Estimates, from a fitted model

# ML-estimated stiffness coefficient C33 [GPa]; ML-estimated Debye characteristic temperature [K]
CeRu₁.₈Co₀.₂Si₂ = 176 341
ZrRe4P4S = 380 379
Ba5 Ce1 Hf2 O11 = 174 353
C1 Ce1 Fe2 Si2 = 253 466